- Pb$_{4}$IF$_{7}$ (Cmcm): ML-HSE06 high-frequency dielectric constant ε$_{∞}$ 3.84
- KNd2CuS4 (Cmcm): ML-HSE06 high-frequency dielectric constant ε$_{∞}$ 5.48
- Ti2SnSiO8 (P4212): ML-HSE06 high-frequency dielectric constant ε$_{∞}$ 4.55
- K6Rb4Zn5F20 (P21/c): ML-HSE06 high-frequency dielectric constant ε$_{∞}$ 2.03
- ordered Hf$_{0.5}$Ti$_{0.5}$O$_{2}$ (Cmmm): ML-r²SCAN high-frequency dielectric constant ε$_{∞}$ 5.51
- Al$_{16}$In$_{6}$Sb$_{5}$P$_{17}$ (C2/m): ML-r²SCAN high-frequency dielectric constant ε$_{∞}$ 9.2
- W2O5I2 (C2/m): ML-r²SCAN high-frequency dielectric constant ε$_{∞}$ 8.6
- MgV$_{2}$F$_{12}$ (P2$_{1}$): ML-r²SCAN electronic contribution to the dielectric constant from r2SCAN 2.44
- Cr$_{4}$Ti$_{5}$SiO$_{18}$ (P1): ML-HSEsol high-frequency dielectric constant ε$_{∞}$ 5.15
- PtSi$_{8}$O$_{8}$ (P$\bar{6}$2c): ML-r²SCAN high-frequency dielectric constant ε$_{∞}$ 4.25
- Mg$_{3}$RuO$_{4}$ (I$\bar{4}$3m): ML-r²SCAN high-frequency dielectric constant ε$_{∞}$ 4.64
- MnSnO3 (R-3): ML-PBEsol+U high-frequency dielectric constant ε$_{∞}$ 4.53
- Ca$_{2}$Cr$_{3}$O$_{8}$ (P6$_{3}$): ML-HSE06 high-frequency dielectric constant ε$_{∞}$ 4.67
- CsMg$_{2}$P$_{3}$O$_{10}$ (Pbcn): ML-r²SCAN electronic contribution to the dielectric constant from r2SCAN 2.37
- Ca$_{2}$YNO$_{6}$ (Pna2$_{1}$): ML-r²SCAN electronic contribution to the dielectric constant from r2SCAN 3.36
- magnesium metasilicate (R$\bar{3}$): ML-r²SCAN electronic contribution to the dielectric constant from r2SCAN 3.03